# Properties predicted by machine learning for possibly hypothetical materials (not calculations)

Calculations on KRb3Sc2AgCl11 in P1 with ML-r²SCAN+rVV10 yield a density of 2.89 g/cm³.
With ML-r²SCAN, we obtain for orthorhombic EuCoC2 in Amm2, No. 38 a highest plasma frequency of 1.12 eV.